At the ML-r2SCAN with HSE06's shift level, amorphous Si75Ca25 oxynitride with 34% N (remark: a learned potential made the glass; this method failed a lab check) shows an estimated optical band gap (Tauc) of 5.40 eV.